Ni3TlLa3TeO9 (Immm)
functional: ML-DFT-r2SCAN
E(lowest non-FM order) − E(FM): -79 meV per magnetic atom